Approximate values from a learned model for known or invented materials

[ML-r²SCAN+rVV10] a-Sn0.48Hf0.1S0.42 (remark: a learned potential made the glass): formation energy = -0.44 eV per atom
[ML-HSE06] BiO4N [No. 67]: electronic dielectric constant = 3.90
[ML-r2SCAN] Ti3Al3Cr9Ag4Pt9 [P63/mmc]: formation enthalpy = -0.50 eV per atom
[ML-r²SCAN+rVV10] K2Te3 [No. 36], (221) facet: E_surf = 0.30 J/m2
[ML-r²SCAN with HSE06 band edges] ordered Zn0.5Hg0.5GeAs0.5P1.5 [No. 4], Li_Hg (remark: further charges may be stable): acceptor level (-/0) above Ev = 0.00 eV
[ML-HSE06 + SOC] In0.25Al0.625Ga0.125As/In0.375Al0.625As0.6875Sb0.3125 heterojunction, coherently strained to (001)-oriented GaAs (remark: this method failed a lab check): valence band lineup (In0.25Al0.625Ga0.125As measured from In0.375Al0.625As0.6875Sb0.3125) = -0.61 eV
[ML-r²SCAN+rVV10 with HSE06 band edges] Cu (111)–SnO (001) interface: n-SBH = -0.34 eV
[ML-r²SCAN+rVV10] GeTe3 [No. 164], (11-20) facet: WF = 4.74 eV